Crystal	Theory	Remark	Electron barrier [eV]
monolayer WSi2N4 on a VN (100) electrode	ML-r2SCAN+rVV10 with HSE06 band edges	this method failed a lab check	0.68
monolayer PtTe2 on a Td-WTe2 electrode	ML-r2SCAN+rVV10 with HSE06 band edges	this method failed a lab check	0.82
monolayer h-BN on a ZrTe2 electrode	ML-r2SCAN+rVV10 with HSE06 band edges	this method failed a lab check	3.85
monolayer ZrNCl on a PtTe electrode	ML-r2SCAN+rVV10 with HSE06 band edges	this method failed a lab check	0.29
monolayer PtSe2 on a TaC (100) electrode	ML-r2SCAN+rVV10 with HSE06 band edges	this method failed a lab check	0.58
monolayer BiOCl on a Cu3Au (111) electrode	ML-r2SCAN+rVV10 with HSE06 band edges	this method failed a lab check	-0.17
monolayer PtS2 on a RhTe2 electrode	ML-r2SCAN+rVV10 with HSE06 band edges	this method failed a lab check	0.88
monolayer MoS2 on a Ga (010) electrode	ML-r2SCAN+rVV10 with HSE06 band edges	this method failed a lab check	0.53
monolayer GaTe on a NiSi2 (110) electrode	ML-r2SCAN+rVV10 with HSE06 band edges	this method failed a lab check	0.86
monolayer ZrS2 on a NiAl (110) electrode	ML-r2SCAN+rVV10 with HSE06 band edges	this method failed a lab check	0.39
monolayer WSSe (Se side down) on a TiS2 electrode	ML-r2SCAN+rVV10 with HSE06 band edges	this method failed a lab check	2.02
monolayer SnS on a PdTe2 electrode	ML-r2SCAN+rVV10 with HSE06 band edges	this method failed a lab check	1.31
monolayer MoS2 on a Hf (10-10) electrode	ML-r2SCAN+rVV10 with HSE06 band edges	this method failed a lab check	0.98
monolayer PtS2 on NbSe2	ML-r2SCAN+rVV10 with HSE06 band edges	this method failed a lab check	1.40
monolayer MoTe2 on PdBi2	ML-r2SCAN+rVV10 with HSE06 band edges	this method failed a lab check	0.37
monolayer PtSe2 on a TiC (100) electrode	ML-r2SCAN+rVV10 with HSE06 band edges	this method failed a lab check	0.65